Machine-learning estimates, not calculations

| Compound | Symmetry | System | Functional | Remark | Result |
|---|---|---|---|---|---|
| SiC | - | Sc_C–V_C pair, q = -1, 4H | estimated r2SCAN | - | hopping barrier for long-range diffusion 4.73 eV |
| Al2O3 | C2/m | interstitial silver diffusion, θ-phase, charge 0 | estimated r2SCAN | - | energy barrier for diffusion (excluding formation) 0.18 eV |
| monoclinic HfO2 | P21/c | one W atom in place of a host Hf atom paired with Ti on the Hf sublattice at nearest-neighbour distance | ML-estimated HSE06 | - | binding energy for Ti_Hf(-1) + W_Hf(-1) → Ti_Hf–W_Hf(-2) -0.13 eV |
| Hf0.5Zr0.5O2 in hafnia's polar orthorhombic form, with Hf and Zr in alternate (001) planes | - | 1NN complex of the P_Hf substitutional defect with one Ti atom in place of a host Zr atom | ML-HSE06 | shallow levels aren't counted | location of ε(-2/-4) above the valence band edge 5.08 eV |
| LaAlO3 | R-3c | interstitial Fe atom with charge +2, rhombohedral | ML-predicted HSE06 | - | migration enthalpy 1.81 eV |
| monoclinic ZrO2 | - | In_Zr substitution paired with a Ti_Zr substitution | estimated HSE06 | - | binding energy for In_Zr(-1) + Ti_Zr(0) → In_Zr–Ti_Zr(-1) 0.14 eV |
| wurtzite AlN | - | O atom occupying a N site next to interstitial Cr | estimated HSE06 | shallow levels aren't counted | +2/+1 charge-state transition energy above the VBM 2.84 eV |
| hafnon, HfSiO4 | - | Ag_Hf-Mg_Si pair | ML-predicted HSE06 | - | fixed-charge binding energy for Ag_Hf(-3) + Mg_Si(-2) → Ag_Hf–Mg_Si(-5) -1.79 eV |
| zinc-blende SiGe | - | complex of C at a Si site and interstitial Mn, an ordered alloy | ML-predicted HSE06 | - | binding energy at E_F = mid-gap 0.34 eV |
| SiO2 | - | interstitial Ga atoms in the +1 charge state, α-quartz | surrogate HSE06 | - | hopping barrier for long-range diffusion 0.28 eV |
| diamond cubic Si | Fd-3m | Mg occupying one Si site next to Mn at an interstitial site | estimated HSE06 | shallow levels aren't counted | +1/0 thermodynamic level below the CBM 0.64 eV |
| rutile TiO2 | P42/mnm | Al on Ti's site next to Hf on Ti's site | ML-HSE06 | - | binding energy of the neutral pair 0 eV |
| hexagonal La2O3 | - | one O atom in an interstitial position in the first coordination shell of Ba occupying one La site | ML-predicted HSE06 | - | complex binding energy with E_F at mid-gap 0.23 eV |
| ZnTe | F-43m | +1 state of interstitially diffusing As, zinc-blende | ML-estimated HSE06 | - | activation energy for migration 0.54 eV |
| Pt | - | Sc on the Pt site paired with a Pt vacancy, fcc | ML-predicted r2SCAN | - | migration enthalpy 1.45 eV |
| monoclinic gallium sesquioxide | - | defect pair of strontium replacing gallium and a vanadium interstitial defect | estimated HSE06 | - | binding energy (> 0 is attractive) for ($\mathrm{Sr_{Ga}}$–$\mathrm{vanadium_{i}}$)$^{+1}$ from $\mathrm{Sr_{Ga}}^{-1}$ + $\mathrm{vanadium_{i}}^{+2}$ 0.96 eV |